Estimates for ideal, clean interfaces

We ran estimated r²SCAN+rVV10 on a Pd(001)/TiC(110) stack (remark: this method has passed no lab check, and failed one on pairs that react) and found that its ideal work of separation is 4.34 J/m^2.
When a film of tetragonal Pd4Se(100) on hexagonal WC(11-20) is calculated with estimated r²SCAN+rVV10, the ideal work of separation is 4.61 J/m^2.
We ran estimated r²SCAN+rVV10 on a film of orthorhombic SrNbO3(101) on cubic CaS(100) (remark: this method failed a lab check: work of separation) and found that its ideal work of separation is 1.69 J/m^2.
We ran estimated r²SCAN+rVV10 on a Ni(111)/MoB2(10−14) stack (remark: this method has passed no lab check, and failed one on pairs that react) and found that its ideal work of separation is 3.92 J/m^2.
When Pnma TiSi(001) on C2221 Y3TaO7(110) is calculated with estimated r²SCAN+rVV10 (remark: this method failed a lab check: work of separation), the ideal work of separation is 2.15 J/m^2.
We ran estimated r²SCAN+rVV10 on a film of cubic TmIn3(110) on tetragonal IrO2(110) and found that its ideal work of separation is 3.62 J/m^2.
We ran estimated r²SCAN+rVV10 on a Cu(001)/HfGeO4(112) stack (remark: this method failed a lab check: a work of adhesion's change between two substrates) and found that its ideal work of separation is 1.73 J/m^2.
When a film of cubic Bi2Ir2O7(110) on cubic TbHg(110) is calculated with estimated r²SCAN+rVV10, the ideal work of separation is 4.12 J/m^2.
We ran estimated r²SCAN+rVV10 on Fm-3m HfC(100) on P-3m1 BaMg2Sb2(10-11) (remark: this method failed a lab check: work of separation) and found that its ideal work of separation is 0.79 J/m^2.
When a film of orthorhombic RuB2(110) on monoclinic Bi2In4S9(001) is calculated with estimated r²SCAN+rVV10 (remark: this method failed a lab check: work of separation), the ideal work of separation is 1.75 J/m^2.
When a film of tetragonal Ni3P(110) on trigonal Ag2F(01-11) is calculated with estimated r²SCAN+rVV10, the ideal work of separation is 1.65 J/m^2.
When Fm-3m Ir(100) on Pm-3m LuMg(100) is calculated with estimated r²SCAN+rVV10, the ideal work of separation is 5.37 J/m^2.